Estimates for ideal, clean interfaces

R-3m Ba2NF(01-12) on P63/mmc InGaO3(0001) by estimated r2SCAN+rVV10 → work of separation 1.09 J/m²
PtGe(101)/Pd(110) by estimated r2SCAN+rVV10 → work of separation 3.78 J/m²
NaF(100)/rhombohedral CuAlO₂(011̄2) by estimated r2SCAN+rVV10 → work of separation 0.49 J/m²
Ru(101̄0)/KSnAs(101̄0) by estimated r2SCAN+rVV10 (remark: this method failed a lab check: work of separation) → work of separation 2.23 J/m²